Crystal & Symmetry & Case & Method & Change of the net moment by a vacancy [μB] \\
\hline
O5 Ti1 Y2 & No. 63 & neutral oxygen vacancy defect & ML-hybrid DFT (HSE06) & 0.00 \\
Co2 Pt1 Rb2 Te6 & No. 162 & neutral rubidium vacancy defect & ML-DFT (r2SCAN) & 0.00 \\
Ca3Ni4Si4P3 & I4/mmm & neutral P vacancy & ML-DFT (r2SCAN) & 0.00 \\
Ac2CoHfO6 & P21/c & neutral O vacancy & ML-r2SCAN+U & 0.00 \\
Ag2 As4 Na1 Si6 Y7 & No. 8 & neutral yttrium vacancy defect & ML-DFT (r2SCAN) & 0.00 \\
FeCu3 & P4/mmm & neutral Fe vacancy & ML-DFT (LDA) & 1.27 \\
Mo1 N4 Ti3 & No. 217 & neutral nitrogen vacancy defect & ML-DFT (r2SCAN) & 0.00 \\
N1 Ni4 Zr1 & No. 15 & neutral nitrogen vacancy defect & ML-DFT (r2SCAN) & 0.00 \\